Predictions of a model fitted to DFT for materials that may not exist (not first-principles results).

* Sr2Ru2O7 (Ima2): ML-r2SCANh magnetic moment per atom 0.000 μ_B/atom
* MnAlSi2 (P42/mnm, No. 136): ML-DFT-r2SCAN magnetic moment per atom 0.000 μ_B/atom
* CoV2AlC2 (P63/mmc): ML-DFT-r2SCAN magnetic moment per atom 0.001 μ_B/atom
* Gd4Ca7 (P-4m2, No. 115): ML-DFT-r2SCAN magnetic moment per atom 0.002 μ_B/atom
* Sc8Ga4Si12TcRu7 (Pmmn, No. 59): ML-DFT-r2SCAN magnetic moment per atom 0.000 μ_B/atom
* Fr3Sc7Te12 (P31m, No. 157): ML-r2SCAN+rVV10 magnetic moment per atom 0.000 μ_B/atom
* W15RhB16 (C2, No. 5): ML-DFT-r2SCAN magnetic moment per atom 0.000 μ_B/atom
* Sr16CdZn7P16 (P1, No. 1): ML-HSEsol magnetic moment per atom 0.000 μ_B/atom
* CaBi23Al8O48 (Pm, No. 6): ML-r2SCANh magnetic moment per atom 0.001 μ_B/atom
* Li3FeCo2Os3Pt8 (P21/m, No. 11): ML-DFT-r2SCAN magnetic moment per atom 0.001 μ_B/atom
* KTl7U2O10 (P1, No. 1): ML-r2SCAN+rVV10 magnetic moment per atom 0.000 μ_B/atom
* AgAuTa (I4mm): ML-r2SCAN+rVV10 magnetic moment per atom 0.000 μ_B/atom
* W4Ga2N3 (P-6m2, No. 187): ML-DFT-r2SCAN magnetic moment per atom 0.000 μ_B/atom
* CrZrSbO6 (P42nm): ML-r2SCAN+U magnetic moment per atom 0.000 μ_B/atom
* ScTi3CrSb2 (P-1, No. 2): ML-DFT-r2SCAN magnetic moment per atom 0.001 μ_B/atom
* LuP11H4Se (P-6m2, No. 187): ML-DFT-r2SCAN magnetic moment per atom 0.000 μ_B/atom
* AgMgSiTe3 (C2/m, No. 12): ML-r2SCAN+rVV10 magnetic moment per atom 0.000 μ_B/atom
* ErAgS2 (I41md, No. 109): ML-DFT-HSE06 (remark: 4f moments left out) magnetic moment per atom 0.000 μ_B/atom
* NaAg5Mo2Te3Se4 (P312, No. 149): ML-r2SCAN+rVV10 magnetic moment per atom 0.000 μ_B/atom
* Na5La6Y9S25 (P43, No. 78): ML-r2SCAN+rVV10 magnetic moment per atom 0.000 μ_B/atom
* ZrNb2N2 (P63/mmc, No. 194): ML-DFT-r2SCAN magnetic moment per atom 0.000 μ_B/atom
* Cd3InAsSe2Te (Pmm2): ML-DFT-r2SCAN magnetic moment per atom 0.000 μ_B/atom
* LiBe2GaSe4 (I-42m, No. 121): ML-r2SCAN+rVV10 magnetic moment per atom 0.000 μ_B/atom
* HfZr2C2 (Immm): ML-DFT-r2SCAN magnetic moment per atom 0.000 μ_B/atom